Machine-learning estimates for possibly hypothetical materials (not calculations)

ML-r2SCAN with HSE06 band edges gives Ta2Si on CdZnTe2(001) (remark: this method failed a lab check) an n-type Schottky barrier height of 0.81 eV.

ML-r²SCAN gives O12Sc2Se4Sr (space group P-42_1m, tetragonal) an electron band mass of 3.5 m_e.

ML-r2SCAN+rVV10 with HSE06 band edges gives the orthorhombic Ge2ON2 (100)/hexagonal WS2 (0001) heterojunction a valence band step from WS2 to Ge2ON2 of -3.36 eV.

ML-DD-RSH-CAM gives substitutional Rh on the S site (Rh(S)) in AgBiSTe (space group P-1, triclinic) (remark: further charges may be stable) an acceptor ionization energy (0/-) of 0.37 eV.

ML-r2SCAN+rVV10 predicts that glassy Al0.71Zr0.11Si0.1B0.08O1.605 (remark: a learned potential made the glass) has a density (d) of 3.31 g cm⁻³.

ML-r²SCAN gives a BaZr gate on a-ZrO2 (remark: a learned potential made the glass; this method failed a lab check) an effective workfunction Φ_eff of 3.56 eV.

ML-r²SCAN gives a neutral missing O atom (v(O)) in LaY2ScO (lanthanum yttrium scandium oxide) (space group P4/mmm, tetragonal) (O-rich) an E_f of 6.91 eV.

ML-r²SCAN predicts that glassy SiMgOxNy (Si:Mg = 81:19, O:N = 72:28) (remark: a learned potential made the glass) has an estimated electronic gap counting tail states of 3.61 eV.

ML-r²SCAN predicts that FrLuF4 (francium lutetium fluoride) (space group P2_1/m, monoclinic) has an estimated bandgap of 6.39 eV.

ML-r2SCAN with hybrid band edges predicts that a-Be0.7Si0.3O1.3 on top of 4H-SiC (remark: a learned potential made the glass; this method failed a lab check) has an electron barrier height of 2.29 eV.

ML-r²SCAN gives Te6O11Cl2 (space group C2/m) (remark: without LO-TO splitting) a highest-frequency Γ mode without LO–TO splitting of 801 cm-1.

ML-r²SCAN predicts that O23P5Sb3V2 (space group Cm, monoclinic) (remark: without LO-TO splitting) has a highest-frequency Γ mode without LO–TO splitting of 1220 cm-1.

ML-r²SCAN gives HoRuGe (holmium ruthenium germanide) (space group Pnma, orthorhombic) a plasma frequency of 3.07 eV.

ML-r2SCAN+rVV10 predicts that α-Li2O (111) covered by cubic ScAl3 (111) (remark: this method failed a lab check) has an interfacial work of separation of 0.51 J/m^2.

ML-HSE gives YPt4GaAl2 intermetallic (space group R-3m, rhombohedral) an estimated bandgap of 0.00 eV.

ML-r2SCAN+rVV10 gives a BrCl2K7O2(114) slab (space group I4/mmm, tetragonal) a specific surface energy of 0.34 J/m^2.

ML-r²SCAN predicts that K2Co3Au13 intermetallic (space group Pmma, orthorhombic) has a K_0 of 89 GPa.

ML-r2SCAN+rVV10 gives P6/mmm La10Si8O3(10-10) on P-62m SrP(10-10) (remark: this method failed a lab check) an interfacial work of separation of 1.42 J/m^2.

ML-GW (G₀W₀@r2SCAN) gives Ba(OH)Br·2H2O (space group P4/nmm) an estimated bandgap of 7.88 eV.

ML-HSE06+SOC predicts that the In0.4375Ga0.5625As0.4375Sb0.5625/GaSb interface, coherently strained to (001)-oriented InAs (remark: this method failed a lab check) has a valence band step from GaSb to In0.4375Ga0.5625As0.4375Sb0.5625 of -0.19 eV.

ML-r²SCAN gives CoAl on InGaAs2(110) an interfacial energy of 1.41 J/m^2.

ML-RPBE predicts that the (001) surface of Y20Pa3HfZrOs15C32 (space group Cm) has a RPBE adsorption energy of O of -1.35 eV.

ML-r²SCAN gives Cd2Ir3Si4 (space group I4/mmm, tetragonal) a K_0 of 149 GPa.

ML-r2SCAN+rVV10 gives glassy Sn0.83Si0.17O2 (remark: a learned potential made the glass) an energy of formation ΔE_f of -1.90 eV/atom.